* RhBi contact on 4H-SiC(000-1): ML-r2SCAN with HSE06 band edges (remark: this method failed a lab check) Schottky barrier height for electrons 1.3 eV
* SnCr₄Tc₂Se₈ (P-1): ML-r2SCAN+rVV10 (remark: without LO-TO splitting) highest-frequency Γ mode without LO–TO splitting 291 1/cm